Estimated by a model fitted to DFT

rutile GeO2 in P42/mnm, Si_Ge-Cl_i pair by ML-HSE06 => binding energy with the Fermi level at the valence band's top 0.35 eV
cubic BN, Hf on B's site next to a vacancy of B by ML-predicted HSE06 => E_B (neutral) 5.85 eV
4H-SiC in P63mc, nearest-neighbour pair of the H interstitial and Ag on the Si sublattice by surrogate HSE06 => binding energy (positive if they attract) (Fermi level at the valence band's top) 0.89 eV
periclase (MgO), lithium interstitial beside a Be_Mg substitution by surrogate HSE06 => fixed-charge binding energy (q = -1) 1.33 eV
C in Fd-3m, complex of a Bi atom occupying a C site and a Li_i interstitial by ML-predicted HSE06 => binding energy (positive if they attract) (Bi_C(0) + Li_i(+1) → Bi_C–Li_i(+1)) 1.37 eV
SiGe, ordered as zinc blende (the real alloy is random), interstitial H next to the Lu-on-Ge substitution by ML-predicted HSE06 => neutral complex dissociation energy 1.6 eV
alpha-Al2O3, Ti on the Al site paired with a Cu_i interstitial by ML-estimated HSE06 => binding energy (positive if they attract) (Fermi level at the conduction band's bottom) 0.59 eV
α-quartz SiO2, one O atom in an interstitial position next to the Y-on-Si substitution by estimated HSE06 => pair binding energy at total charge 0 1.9 eV
beta-Ga2O3 in C2/m, 1NN complex of the Mo-on-Ga substitution with one Cl atom in place of a host O atom by ML-HSE06 => binding energy evaluated at the host's own trapped hole's level -1.36 eV
monoclinic ZrO2, complex of barium in place of one zirconium atom and selenium substituting for oxygen by ML-predicted HSE06 => binding energy (positive if they attract) (Ba_Zr(0) + Se_O(+4) → Ba_Zr–Se_O(+4)) 1.83 eV
wurtzite AlN in P63mc, Ga on N's site next to Mn on Al's site by ML-estimated HSE06 => fixed-charge binding energy (q = +4) 1.43 eV
zircon (ZrSiO4), Hf on Si's site next to P on Si's site by surrogate HSE06 => fixed-charge binding energy (q = +1) 0.13 eV
beta-Si3N4 in P63/m, In occupying one Si site adjacent to C occupying one N site by ML-HSE06 => binding energy (positive if they attract) (Fermi level at mid-gap) -0.84 eV
2H-WSe2, Cl on Se's site next to Si on W's site by ML-estimated HSE06 => binding energy (positive if they attract) (Fermi level at mid-gap) 1.33 eV
hexagonal La2O3, Sr at a site normally held by La as a nearest neighbour of one C atom in place of a host O atom by ML-predicted HSE06 => binding energy (attraction positive) for C_O(+6) + Sr_La(-1) → C_O–Sr_La(+5) 1.2 eV
monoclinic HfO2, complex of a V_Hf vacancy and an extra, interstitial nitrogen atom by ML-HSE06 => pair binding energy at total charge -5 -0.01 eV
wurtzite GaN, C replacing a Ga atom next to substitutional Hf on the Ga sublattice by ML-HSE06 => binding energy (positive if they attract) (between neutral defects) 0.73 eV
cassiterite (SnO2), nearest-neighbor pair of W replacing a Sn atom and a Li atom occupying a Sn site by surrogate HSE06 => neutral complex dissociation energy 5.22 eV
bulk 2H-MoS2, Ge on Mo's site next to interstitial Na by ML-estimated HSE06 => fixed-charge binding energy for Ge_Mo(-2) + Na_i(+1) → Ge_Mo–Na_i(-1) 1.02 eV
cubic Y2O3 in Ia-3, C_O-K_i complex by ML-predicted HSE06 => E_B (neutral) 2.89 eV
HfZrO4 in Pc, nearest-neighbour configuration of substitutional Y on the Zr site and the Ta-on-Zr substitution, an ordered alloy by ML-predicted HSE06 => binding energy of the neutral pair 4.33 eV
diamond cubic Si, interstitial Mn atom with the Be_i defect as its nearest neighbour by estimated HSE06 => neutral-state association energy 0.99 eV
anatase TiO2, Mg in place of one Ti atom next to Zn replacing a Ti atom by surrogate HSE06 => defect-pair binding energy for Mg_Ti(+1) + Zn_Ti(0) → Mg_Ti–Zn_Ti(+1) 0.79 eV
ZnTe in F-43m, complex of S occupying one Te site and Zn at an interstitial site at nearest-neighbour separation by surrogate HSE06 => binding energy for all-neutral constituents 0.47 eV
wurtzite ZnO, Cl-on-O substitution directly beside a single Ga atom replacing O by ML-HSE06 => binding energy in the neutral charge state 2.11 eV
zinc-blende ZnSe, Se vacancy beside Y replacing a Zn atom by surrogate HSE06 => fixed-charge binding energy for Y_Zn(+1) + v_Se(+2) → Y_Zn–v_Se(+3) -0.6 eV
fluorite CaF2, Cl_i defect and Se occupying one F site on neighbouring sites by ML-predicted HSE06 => pair binding energy at total charge 0 1.49 eV
GaSb-I, complex of a Te atom occupying a Sb site and a C interstitial by surrogate HSE06 => binding energy of the +1 complex 0.4 eV
fluorite CeO2, W in place of one Ce atom paired with a Ni atom at an interstitial site by estimated HSE06 => reaction energy gain for W_Ce(+2) + Ni_i(0) → W_Ce–Ni_i(+2) 0.8 eV
bixbyite In2O3 in Ia-3, Ga on In's site next to Ta on In's site by surrogate HSE06 => association energy for Ga_In(0) + Ta_In(+2) → Ga_In–Ta_In(+2) 0.12 eV
diamond-cubic Ge in Fd-3m, Zn on Ge's site next to interstitial Co by ML-estimated HSE06 => binding energy with the Fermi level at mid-gap 0.77 eV
zinc-blende InP in F-43m, complex of La on the In sublattice and a single P vacancy at nearest-neighbour separation by ML-estimated HSE06 => pair binding energy (La_In(0) + v_P(+3) → La_In–v_P(+3)) 0.26 eV